Surrogate-model predictions

At the surrogate HSE06 level, a pair made of vanadium at an interstitial site and Ni at an interstitial site in zinc-blende indium(III) phosphide (remark: shallow levels aren't counted) shows a (2+/+) charge transition level below the CBM of 0.72 eV.
According to ML-HSE06, the H-In pair ($\mathrm{H_{i}}$–$\mathrm{In_{Zr}}$) in monoclinic zirconium oxide (remark: shallow levels aren't counted) has a (+/0) charge transition level below the CBM of 4.83 eV.
According to estimated HSE06, Sc on Si's site next to interstitial Co in 4H-SiC (space group P63mc) (remark: shallow levels aren't counted) has a (0/-) charge transition level below the CBM of 0.19 eV.
At the surrogate HSE06 level, the O-F pair ($\mathrm{O_{i}}$–$\mathrm{F_{O}}$) in α-quartz silicon dioxide (space group P3$_{2}$21) (remark: shallow levels aren't counted) shows a (0/-) charge transition level below the CBM of 5.38 eV.
According to ML-estimated HSE06, the Se-N pair ($\mathrm{Se_{C}}$–$\mathrm{N_{C}}$) in diamond (carbon) (remark: shallow levels aren't counted) has a (0/-) charge transition level below the CBM of 0.86 eV.
At the estimated HSE06 level, the Cu-C pair ($\mathrm{Cu_{i}}$–$\mathrm{C_{O}}$) in β-gallia (space group C2/m) (remark: shallow levels aren't counted) shows a (5+/3+) charge transition level below the CBM of 2.31 eV.
At the ML-HSE06 level, the Zr-C pair ($\mathrm{Zr_{Mo}}$–$\mathrm{C_{S}}$) in 2H-molybdenum(IV) sulfide (space group P6$_{3}$/mmc) (remark: shallow levels aren't counted) shows a (0/-) charge transition level below the CBM of 1.28 eV.
At the ML-HSE06 level, the N-Ga pair ($\mathrm{N_{S}}$–$\mathrm{Ga_{S}}$) in tungstenite (tungsten disulphide) (space group P6$_{3}$/mmc) (remark: shallow levels aren't counted) shows a (-/2-) charge transition level below the CBM of 0.26 eV.
According to ML-estimated HSE06, the W-Ta pair ($\mathrm{W_{Hf}}$–$\mathrm{Ta_{Hf}}$) in hafnium dioxide (space group Pca2$_{1}$) (remark: shallow levels aren't counted) has a (5-/7-) charge transition level below the CBM of 0.32 eV.
At the ML-predicted HSE06 level, Ag on Ge's site next to interstitial Fe in diamond-cubic Ge (space group Fd-3m) (remark: shallow levels aren't counted) shows a (+/0) charge transition level below the CBM of 0.72 eV.
According to surrogate HSE06, the O-K pair ($\mathrm{O_{N}}$–$\mathrm{K_{B}}$) in h-boron nitride (space group P6$_{3}$/mmc) (remark: shallow levels aren't counted) has a (+/0) charge transition level below the CBM of 4.55 eV.
According to ML-HSE06, Be on Zr's site next to La on Hf's site in HfZrO4 (space group Pc) (an ordered alloy) (remark: shallow levels aren't counted) has a (0/-) charge transition level below the CBM of 4.53 eV.
At the estimated HSE06 level, the Sc-Mn pair ($\mathrm{Sc_{Al}}$–$\mathrm{Mn_{Al}}$) in wurtzite aluminium nitride (remark: shallow levels aren't counted) shows a (2+/+) charge transition level below the CBM of 4.95 eV.
At the surrogate HSE06 level, the H-Se pair ($\mathrm{H_{i}}$–$\mathrm{Se_{O}}$) in rutile germanium oxide (remark: shallow levels aren't counted) shows a (3+/2+) charge transition level below the CBM of 3.26 eV.
According to surrogate HSE06, Li on Ga's site next to Y on Ga's site in wurtzite GaN (space group P63mc) (remark: shallow levels aren't counted) has a (-/2-) charge transition level below the CBM of 1.95 eV.
According to ML-predicted HSE06, the P-La pair ($\mathrm{P_{Sn}}$–$\mathrm{La_{Sn}}$) in alpha-stannous oxide (space group P4/nmm) (remark: shallow levels aren't counted) has a (2+/0) charge transition level below the CBM of 0.45 eV.
At the ML-estimated HSE06 level, the Ga-Mn pair ($\mathrm{Ga_{i}}$–$\mathrm{Mn_{Ga}}$) in zinc-blende gallium(III) arsenide (remark: shallow levels aren't counted) shows a (2+/+) charge transition level below the CBM of 0.54 eV.
At the ML-predicted HSE06 level, the La-As pair ($\mathrm{La_{Si}}$–$\mathrm{As_{Si}}$) in sinoite (disilicon dinitride oxide) (remark: shallow levels aren't counted) shows a (0/2-) charge transition level below the CBM of 2.11 eV.
At the estimated HSE06 level, the Ge-Ga pair ($\mathrm{Ge_{Ga}}$–$\mathrm{Ga_{Sb}}$) in zinc-blende gallium(III) antimonide (space group F$\bar{4}$3m) (remark: shallow levels aren't counted) shows a (0/-) charge transition level below the CBM of 0.73 eV.
According to surrogate HSE06, a vacancy of O next to interstitial Fe in bixbyite In2O3 (space group Ia-3) (remark: shallow levels aren't counted) has a (3+/2+) charge transition level below the CBM of 1.09 eV.
According to estimated HSE06, the Lu-C pair ($\mathrm{Lu_{Si}}$–$\mathrm{C_{Si}}$) in β-trisilicon tetranitride (remark: shallow levels aren't counted) has a (2-/3-) charge transition level below the CBM of 1.08 eV.
According to ML-estimated HSE06, Li on Sn's site next to S on O's site in rutile SnO2 (space group P42/mnm) (remark: shallow levels aren't counted) has a (3+/2+) charge transition level below the CBM of 1.28 eV.
According to surrogate HSE06, the O-S pair ($\mathrm{O_{i}}$–$\mathrm{S_{Si}}$) in zinc-blende SiGe (space group F$\bar{4}$3m) (an ordered alloy) (remark: shallow levels aren't counted) has a (+/0) charge transition level below the CBM of 0.51 eV.
According to estimated HSE06, the Mn-Br pair ($\mathrm{Mn_{i}}$–$\mathrm{Br_{Se}}$) in cubic zinc(II) selenide (remark: shallow levels aren't counted) has a (3+/2+) charge transition level below the CBM of 2.25 eV.
At the surrogate HSE06 level, the Sc-Nb pair ($\mathrm{Sc_{W}}$–$\mathrm{Nb_{W}}$) in 2H-tungsten(IV) selenide (remark: shallow levels aren't counted) shows a (-/2-) charge transition level below the CBM of 0.67 eV.
At the ML-HSE06 level, Ga on Al's site next to N on O's site in alpha-Al2O3 (space group R-3c) (remark: shallow levels aren't counted) shows a (0/-) charge transition level below the CBM of 5.27 eV.
According to ML-predicted HSE06, the W-Ga pair ($\mathrm{W_{Sc}}$–$\mathrm{Ga_{Sc}}$) in cubic scandium(III) oxide (remark: shallow levels aren't counted) has a (2+/+) charge transition level below the CBM of 2.56 eV.
At the ML-HSE06 level, the Zn-Li pair ($\mathrm{Zn_{Y}}$–$\mathrm{Li_{Y}}$) in cubic yttrium(III) oxide (remark: shallow levels aren't counted) shows a (-/2-) charge transition level below the CBM of 3.87 eV.
At the ML-HSE06 level, the P-Al pair ($\mathrm{P_{O}}$–$\mathrm{Al_{Si}}$) in zircon-type hafnium orthosilicate (remark: shallow levels aren't counted) shows a (4+/2+) charge transition level below the CBM of 5.02 eV.
According to surrogate HSE06, interstitial Cu next to interstitial F in diamond cubic Si (space group Fd-3m) (remark: shallow levels aren't counted) has a (2+/0) charge transition level below the CBM of 0.87 eV.